Estimates for ideal, clean interfaces

{"formula": "tetragonal hafnium dihydride (101) grown on α-MoB(001)", "xc": "estimated r2SCAN+rVV10", "work of separation W_sep [J m⁻²]": 3.46}
{"formula": "orthorhombic Nb3B4(001) grown on cubic Ba3SnO(111)", "xc": "estimated r2SCAN+rVV10", "work of separation W_sep [J m⁻²]": 1.92}
{"formula": "delafossite PtCoO2(01-12) grown on cubic CoGa(110)", "xc": "estimated r2SCAN+rVV10", "work of separation W_sep [J m⁻²]": 2.38}
{"formula": "hexagonal niobium diselenide (0001) grown on cuprite cuprous oxide (111)", "xc": "estimated r2SCAN+rVV10", "remark": "this method failed a lab check: work of separation", "work of separation W_sep [J m⁻²]": 0.88}
{"formula": "Im-3m Na(100) on C2/m CuAl(001)", "xc": "estimated r2SCAN+rVV10", "work of separation W_sep [J m⁻²]": 1.39}
{"formula": "tetragonal Ta2Ni(211) grown on orthorhombic nickel monosilicide (111)", "xc": "estimated r2SCAN+rVV10", "work of separation W_sep [J m⁻²]": 4.86}
{"formula": "CsCl-type PrHg(110) grown on cubic lithium selenide (111)", "xc": "estimated r2SCAN+rVV10", "remark": "this method failed a lab check: work of separation", "work of separation W_sep [J m⁻²]": 0.66}
{"formula": "cubic cobalt disilicide (110) grown on cubic Cu3VS4(110)", "xc": "estimated r2SCAN+rVV10", "remark": "this method failed a lab check: work of separation", "work of separation W_sep [J m⁻²]": 1.34}
{"formula": "orthorhombic yttrium monosilicide (001) grown on B2 ErMg(100)", "xc": "estimated r2SCAN+rVV10", "work of separation W_sep [J m⁻²]": 2.06}
{"formula": "tetragonal niobium arsenide (001) grown on tetragonal pentaniobium trisilicide (110)", "xc": "estimated r2SCAN+rVV10", "work of separation W_sep [J m⁻²]": 5.13}
{"formula": "trigonal Li2CeP2(0001) grown on c-BN(110)", "xc": "estimated r2SCAN+rVV10", "work of separation W_sep [J m⁻²]": 0.88}
{"formula": "tetragonal TiGa3(001) grown on orthorhombic InSbS3(001)", "xc": "estimated r2SCAN+rVV10", "remark": "this method failed a lab check: work of separation", "work of separation W_sep [J m⁻²]": 1.51}
{"formula": "Heusler Co2MnGe(111) grown on hexagonal titanium monoselenide (10-10)", "xc": "estimated r2SCAN+rVV10", "work of separation W_sep [J m⁻²]": 2.82}
{"formula": "rock-salt lanthanum bismuthide (100) grown on trigonal BaMg2Bi2(10-11)", "xc": "estimated r2SCAN+rVV10", "remark": "this method failed a lab check: work of separation", "work of separation W_sep [J m⁻²]": 0.84}
{"formula": "orthorhombic sodium tetrafluoroaluminate (010) grown on α-CdP2(100)", "xc": "estimated r2SCAN+rVV10", "work of separation W_sep [J m⁻²]": 0.28}
{"formula": "orthorhombic Pd3S(111) grown on tetragonal tantalum arsenide (001)", "xc": "estimated r2SCAN+rVV10", "work of separation W_sep [J m⁻²]": 3.99}
{"formula": "tetragonal niobium tetratelluride (100) grown on wurtz-stannite AgCd2GaS4(100)", "xc": "estimated r2SCAN+rVV10", "remark": "this method failed a lab check: work of separation", "work of separation W_sep [J m⁻²]": 0.48}
{"formula": "pyrite-type copper disulfide (100) grown on cubic scandium antimonide (100)", "xc": "estimated r2SCAN+rVV10", "work of separation W_sep [J m⁻²]": 1.1}
{"formula": "rhombohedral Bi3Se4(0001) grown on cubic Sc3InN(100)", "xc": "estimated r2SCAN+rVV10", "work of separation W_sep [J m⁻²]": 2.67}
{"formula": "tetragonal Nb5Te4(110) grown on tetragonal zinc fluoride (110)", "xc": "estimated r2SCAN+rVV10", "remark": "this method failed a lab check: work of separation", "work of separation W_sep [J m⁻²]": 0.68}
{"formula": "I41md NbAs(001) on P63/mmc Ti2AlC(0001)", "xc": "estimated r2SCAN+rVV10", "work of separation W_sep [J m⁻²]": 4.25}
{"formula": "cubic boron arsenide (111)B grown on antifluorite sodium oxide (111)", "xc": "estimated r2SCAN+rVV10", "work of separation W_sep [J m⁻²]": 1.59}
{"formula": "orthorhombic scandium monogermanide (111) grown on cubic aluminum phosphide (110)", "xc": "estimated r2SCAN+rVV10", "remark": "this method failed a lab check: work of separation", "work of separation W_sep [J m⁻²]": 1.18}
{"formula": "orthorhombic Nb3B4(001) grown on fluorite-type praseodymium dihydride (111)", "xc": "estimated r2SCAN+rVV10", "work of separation W_sep [J m⁻²]": 2.55}